# Output of a DFT surrogate for materials that may not exist

crystal	functional	remark	work of separation (WoS) [J m⁻²]
HgCdTe2(100) (P-4m2) [zincblende (110)] with a Sr2Nb2O7(010) (Cmc2_1) overlayer	ML-r2SCAN+rVV10	this method failed a lab check	0.29